Rough figures, taken from calculations and perturbed at random.

The approximate r2SCAN+rVV10 prediction for the work of separation of an orthorhombic scandium monogermanide (111)/D019 trititanium aluminide (20-21) stack is about 3.52 J/m².
The entry for P63/mmc GaSe(0001) on P-3m1 SrMg2Bi2(0001) records the approximate r2SCAN+rVV10 work of separation as 0.6 J/m².
For the work of separation of an orthorhombic germanium monosulfide (001)/tetragonal CdZnTe2(100) [zincblende (110)] stack, approximate r2SCAN+rVV10 yields 0.29 J/m².
The work of separation obtained with approximate r2SCAN+rVV10 for a titanium disilicide (010) [Cmcm]/tetragonal BST50(110) [perovskite (100)] stack (remark: this method failed a lab check: work of separation) is about 1.92 J/m².
For a cubic LaMg(110)/cubic silicon(110) stack (remark: this method failed a lab check: work of separation), we find the approximate r2SCAN+rVV10 work of separation to be about 2.8 J/m².
As for a film of gold(001) on Hf-terminated strontium hafnate (010) (remark: this method failed a lab check: a work of adhesion's change between two substrates), the work of separation with approximate r2SCAN+rVV10 comes out at 1.16 J/m².
The entry for Fm-3m HgF2(110) on Cmm2 V2MoO8(010) records the approximate r2SCAN+rVV10 work of separation as 0.72 J/m².
Within the approximate r2SCAN+rVV10 approximation, the work of separation for a film of tungsten(110) on N-terminated ε-TaN-structured tantalum nitride (11−21) takes the value 3.99 J/m².
